BaO (100) [Fm-3m] with a Cu2CdSiTe4 (001) [I-42m] overlayer
functional: ML-r2SCAN+rVV10
remark: this method failed a lab check
work of separation: 0.70 J/m²

MoTe2 (0001) [P63/mmc] with a Pd4Se (001) [P-421c] overlayer
functional: ML-r2SCAN+rVV10
remark: this method failed a lab check
work of separation: 1.55 J/m²

BaTiO3 (010) [Amm2] with an YGe (001) [Cmcm] overlayer
functional: ML-r2SCAN+rVV10
remark: this method failed a lab check
work of separation: 1.54 J/m²

Fm-3m Co(100) on Pm-3m ThRh3(111)
functional: ML-r2SCAN+rVV10
remark: this method failed a lab check
work of separation: 3.86 J/m²

TaON (111) [P21/c] with a Mo2C (010) [Pbcn] overlayer
functional: ML-r2SCAN+rVV10
remark: this method failed a lab check
work of separation: 3.30 J/m²

Mg2Sn (110) [Fm-3m] with a NbN (100) [Fm-3m] overlayer
functional: ML-r2SCAN+rVV10
remark: this method failed a lab check
work of separation: 1.12 J/m²

Cmcm KCuO2(010) on F-43m TlP(110)
functional: ML-r2SCAN+rVV10
remark: this method failed a lab check
work of separation: 0.18 J/m²

Ga2O3 (01-12) [R-3c] with a CuGaSe2 (110) [I-42d] overlayer
functional: ML-r2SCAN+rVV10
remark: this method failed a lab check
work of separation: 0.81 J/m²

Fm-3m Na2O(111) on Fd-3m Si(100)
functional: ML-r2SCAN+rVV10
remark: this method failed a lab check
work of separation: 0.94 J/m²

VTc (110) [Pm-3m] with a Co2Si (101) [Pnma] overlayer
functional: ML-r2SCAN+rVV10
remark: this method failed a lab check
work of separation: 5.28 J/m²

La3TaO7 (001) [Cmcm] with a Bi2In4S9 (101) [P21/m] overlayer, coincidence cell 2
functional: ML-r2SCAN+rVV10
remark: this method failed a lab check
work of separation: 0.89 J/m²

Pm-3n Nb3Ge(100) on R-3 SbI3(0001)
functional: ML-r2SCAN+rVV10
remark: this method failed a lab check
work of separation: 1.66 J/m²